We used a machine-learned model to estimate what the named method would give for every value below; these are not calculations or measurements. Some random noise has been added.

In the case of the Co_Ge-Hf_i complex in diamond-cubic Ge, the pair binding energy (positive = bound) for neutral pair from neutral constituents from ML-estimated HSE is 2.31 eV.
Note that the ML-estimated HSE pairing energy (neutral defects, positive means attraction) for the (N(O) + Be(Al)) complex in alpha-aluminum(III) oxide is 0.2 eV.
This section concerns interstitial Co next to interstitial Cu in diamond cubic Si (Fd-3m), whose pairing energy (neutral pair from neutral constituents, positive if bound) in ML-estimated HSE is 0.95 eV.
Property: E$_b$ for neutral pair from neutral constituents (positive means attraction); system: interstitial Li next to interstitial N in diamond cubic Si (Fd-3m); ML-estimated HSE value: 1.5 eV.
For the complex formed when an interstitial carbon atom joins a single InV defect in diamond cubic Si (Fd-3m), ML-estimated HSE gives the trapping energy (energy released when the neutral cluster binds one more neutral interstitial) as 5.2 eV.
The value we adopt for the ML-estimated r²SCAN+rVV10 relaxed adhesion energy (work per area to split the interface, minimized over which surface keeps the impurity) of a layer of K(110) on a substrate of TiSi(001) with oxygen at a coverage of 1.14 ML sandwiched between them (remark: this method has passed no lab check, and failed one on pairs that react) is about 1.63 J m-2.
